formula, theory, interfacial energy [J/m2]
TiPt8 deposited on 4H-SiC(0001), ML-DFT (r2SCAN), 0.06
Hf deposited on AlGaN2(10-10), ML-DFT (r2SCAN), -2.17